Estimates, from a fitted model

Columns: ML-estimated highest zone-center phonon frequency [cm⁻¹]; ML-estimated thermal conductivity [W/(m K)]; ML-estimated volume per atom [Å³]
Ni3CaRb4F12: 489 2.43 14.67
CdSr2SO6: 1066 1.87 13.50
NiGeTe3 [C2/m, No. 12]: 269 2.30 25.8
Ti3Bi2Na2O10 [I4/mmm, No. 139]: 834 1.53 12.36
Bi7.2In0.8Te9 [R-3m, No. 166]: 134 0.61 33.6
AgK2BiCl6: 280 0.422 29.3
SiO: 870 15.9 15.57
Y0.3Er0.7FeO3: 672 3.65 11.34
CoCd3CrCa2S9: 406 0.97 21.4
Hf5.82Nb0.18Ni5: 246 9.4 16.42
TiAsCBr4Cl: 897 1.16 28.8
Cr2InO4: 679 7.5 11.18
Sb2Te1.9S0.1Se [R-3m, No. 166]: 185 0.82 30.1
AgEuF4: 432 1.74 14.34
PdDy2Cl8: 362 1.03 26.1
ZnN4O10: 1769 1.85 12.69